Properties predicted by machine learning for known or invented materials (not first-principles results)

## ZrW3 (Immm), (001) surface
ML-DFT (r2SCAN) results
specific surface energy: 2.9 J/m^2

## Co3Zn5 (Fmmm, orthorhombic), neutral vacancy on the zinc sublattice, Zn-rich
ML-DFT (r2SCAN) results
formation enthalpy: 0.9 eV

## GdSi2/diamond(111)
ML-DFT (r2SCAN) results
γ_int: 2.7 J/m^2

## glassy La2O3–ZnO–Ga2O3–In2O3 (24.2 mol% La2O3, 43.8 mol% ZnO, 17.2 mol% Ga2O3, 14.8 mol% In2O3)
ML-r2SCAN+rVV10 results
remark: a learned potential made the glass
mass density ρ_m: 6.0 g/cc